# Output of a DFT surrogate (not first-principles results)

Calculations on tetragonal Ti4NiIr (space group P4/mmm) with ML-r2SCAN yield a maximum plasma frequency of 4.3 eV. With ML-r2SCAN, we obtain for tetragonal MnNi3(101) (space group I4/mmm) a half the trace of the surface stress tensor (tensile positive) of 1.5 N/m.